Machine-learning estimates, not calculations

Formula & Theory & Remark & Ideal work of separation [J/m2] \\
\hline
cubic HfW2(110) grown on tetragonal MoO2(100) & ML-predicted r2SCAN+rVV10 & - & 3.54 \\
P63/mmc Ti3Al(0001) on Pm-3m PrB6(111) & ML-predicted r2SCAN+rVV10 & - & 3.89 \\
AgMg(110)/ZnF2(100) stack & ML-predicted r2SCAN+rVV10 & this method has passed no lab check, and failed one on pairs that react & 1.13 \\
cubic YH2(111) grown on monoclinic ZnV2O6(201) & ML-predicted r2SCAN+rVV10 & this method failed a lab check: work of separation & 2.8 \\
pyrochlore Ca2Ta2O7(110) grown on orthorhombic Y3TaO7(100) & ML-predicted r2SCAN+rVV10 & - & 2.71 \\
Sc(0001)/Sn-terminated Zr2SnC(0001) stack & ML-predicted r2SCAN+rVV10 & this method has passed no lab check, and failed one on pairs that react & 3.35 \\
I4/mmm OsAl2(001) on I-42d SiO2(110) & ML-predicted r2SCAN+rVV10 & - & 2.04 \\
tetragonal TaP(001) grown on tetragonal TaAs(001) & ML-predicted r2SCAN+rVV10 & - & 6.53 \\
C2/m Y2Si2O7(010) on R-3m NaScO2(10-14) & ML-predicted r2SCAN+rVV10 & - & 1.29 \\
Im-3m Mo(110) on P6/mmm YB2(10-11) & ML-predicted r2SCAN+rVV10 & - & 3.53 \\
cubic FeCo(110) grown on tetragonal Nb5Si3(100) & ML-predicted r2SCAN+rVV10 & - & 4.11 \\
hexagonal NbSe2(0001) grown on L21 Co2MnGe(111) & ML-predicted r2SCAN+rVV10 & - & 2 \\
tetragonal WB(001) grown on trigonal BeF2(10-11) & ML-predicted r2SCAN+rVV10 & this method failed a lab check: work of separation & 0.8 \\
Pm-3m ThTe(110) on Pm-3m YMg(100) & ML-predicted r2SCAN+rVV10 & - & 1.81 \\
fluorite-type PrH2(111) grown on orthorhombic Ba2ZnAs2(110) & ML-predicted r2SCAN+rVV10 & this method failed a lab check: work of separation & 0.58 \\
Fm-3m Ca(110) on Pm-3m Ca3SnO(110) & ML-predicted r2SCAN+rVV10 & this method failed a lab check: work of separation & 1.08 \\